Properties predicted by machine learning for real and hypothetical materials.

* NbReSi (space group Ima2): ML-r2SCAN K<sub>0</sub> 261 GPa
* HfFeAg (space group P4/nmm): ML-r2SCAN K<sub>0</sub> 122 GPa
* cubic Cr<sub>9</sub>Ga<sub>2</sub>CuC<sub>6</sub> (space group F-43m, #216): ML-r2SCAN K<sub>0</sub> 174 GPa
* tetragonal Ti<sub>4</sub>VMg<sub>5</sub> (space group P4/mmm, #123): ML-r2SCAN K<sub>0</sub> 66 GPa